Estimates from a network trained on simulations for materials that may not exist

| Compound | Symmetry | Method | mh (∥ ab) [m₀] |
|---|---|---|---|
| Ba3CoSb2O9 | P63mc | ML-r2SCAN+U | 6.7 |
| rhombohedral Sr6YAlB6O18 | R-3, No. 148 | ML-r2SCAN | 16.4 |
| rhombohedral yttrium protactinium chloride YPaCl6 | R-3, No. 148 | ML-r2SCAN+rVV10 | 22.2 |
| tetragonal ZnTl2GeS4 | I-42m, No. 121 | ML-r2SCAN+rVV10 | 0.46 |
| trigonal Ag2ZrAs2O8 | P-3, No. 147 | ML-r2SCAN | 9.1 |
| tetragonal barium copper iridium oxide Ba2CuIrO6 | I4/mmm, No. 139 | ML-r2SCAN | 2.62 |
| trigonal scandium gallium fluoride Sc2GaF9 | P-3m1, No. 164 | ML-r2SCAN | 4.9 |
| rhombohedral Ba2NI | R3, No. 146 | ML-r2SCAN+rVV10 | 4.5 |